Estimates for ideal, clean interfaces

| Compound | Functional | Remark | Work of separation [J/m²] |
|---|---|---|---|
| RbLaSe2(10-14) (R-3m) on BaTiO3(11-20) (R3m) | estimated r²SCAN+rVV10 | - | 0.64 |
| Nb3B4(001) (Immm) on CdS(10-10) (P63mc) | estimated r²SCAN+rVV10 | this method failed a lab check: work of separation | 1.82 |
| I4/mcm CuAl2(110) on P63/mmc AuSn(10-10) | estimated r²SCAN+rVV10 | - | 1.67 |
| W(111) (Pm-3n) on MgAu(111) (Pm-3m) | estimated r²SCAN+rVV10 | - | 3.43 |
| Cu3NbSe4(100) (P-43m) on Cu3VSe4(100) (P-43m) | estimated r²SCAN+rVV10 | - | 1.26 |
| LaSF(001) (P4/nmm) on SrHfO3(101) (Pnma) | estimated r²SCAN+rVV10 | - | 1.46 |
| LiPb(10-11) (R-3m) on Rh(111) (Fm-3m) | estimated r²SCAN+rVV10 | - | 2.58 |
| Rh(001)/paratellurite-structured TeO2(101) interface | estimated r²SCAN+rVV10 | this method failed a lab check: a work of adhesion's change between two substrates | 1.26 |
| Ni(100) (Fm-3m) on PrMg2(110) (Fd-3m) | estimated r²SCAN+rVV10 | - | 3.4 |
| I4/mcm W2B(001) on Pm-3m VRh3(100) | estimated r²SCAN+rVV10 | - | 6.92 |
| Rh(111) on Sn-ended SrSnO3(010) (orthorhombic perovskite structure) | estimated r²SCAN+rVV10 | this method failed a lab check: a work of adhesion's change between two substrates | 2.18 |
| GaSb(100) (F-43m) on RbIO3(11-20) (R3m) | estimated r²SCAN+rVV10 | - | 0.53 |
| LaNi2(111) (Fd-3m) on AlN(10-10) (P63mc) | estimated r²SCAN+rVV10 | this method failed a lab check: work of separation | 2.05 |
| La2Si2O7(011) (P21/c) on SnO(001) (P4/nmm) | estimated r²SCAN+rVV10 | - | 0.32 |
| RuO2(101) (P42/mnm) on Cs2S(101) (Pnma) | estimated r²SCAN+rVV10 | this method failed a lab check: work of separation | 0.58 |
| YSi2(001) (I41/amd) on Co(111) (Fm-3m) | estimated r²SCAN+rVV10 | - | 3.39 |
| Ni3Se2(10-11) (R32) on TlI(111) (Cmcm) | estimated r²SCAN+rVV10 | this method failed a lab check: work of separation | 0.48 |
| Sb(0001) (R-3m) on MgAl2Se4(0001) (R-3m) | estimated r²SCAN+rVV10 | this method failed a lab check: work of separation | 0.22 |
| TiGe2(010) (Fddd) on InP(111)B (F-43m) | estimated r²SCAN+rVV10 | this method failed a lab check: work of separation | 1.39 |
| La3TaO7(001) (Cmcm) on La2Hf2O7(110) (Fd-3m) | estimated r²SCAN+rVV10 | - | 1.57 |
| Pm-3m Cu3Au(100) on P21/c Pt5Se4(001) | estimated r²SCAN+rVV10 | - | 2.05 |
| P4/mmm TiAl(101) on P4/mmm TiAlN2(110) [rock salt (100)] | estimated r²SCAN+rVV10 | - | 1.88 |
| CoSn(10-10) (P6/mmm) on Rh2P(111) (Fm-3m) | estimated r²SCAN+rVV10 | - | 2.75 |
| YCrO3(110) (Pnma) on La2O3(0001) (P-3m1) | estimated r²SCAN+rVV10 | - | 1.51 |
| Cd(0001)/W-terminated tungsten carbide-structured WC(0001) interface | estimated r²SCAN+rVV10 | this method has passed no lab check, and failed one on pairs that react | 2.4 |
| PtIn2(111) (Fm-3m) on MgGeP2(100) (I-42d) | estimated r²SCAN+rVV10 | this method failed a lab check: work of separation | 1.23 |
| YP(100) (Fm-3m) on TmNiSb(110) (F-43m) | estimated r²SCAN+rVV10 | this method failed a lab check: work of separation | 1.43 |
| ZrTe2(0001) (P-3m1) on TaN(100) (Fm-3m) | estimated r²SCAN+rVV10 | - | 1.03 |
| Zn(0001)/Sn-terminated orthorhombic perovskite-structured CaSnO3(010) interface | estimated r²SCAN+rVV10 | this method failed a lab check: a work of adhesion's change between two substrates | 1.12 |
| Fm-3m CaO(100) on R-3m KLaTe2(0001) | estimated r²SCAN+rVV10 | - | 0.24 |
| CuAu(110) (P4/mmm) on Ni3Sn4(20-1) (C2/m) | estimated r²SCAN+rVV10 | - | 2.23 |
| SiSe2(100) (Ibam) on RbLuO2(0001) (R-3m) | estimated r²SCAN+rVV10 | - | 0.17 |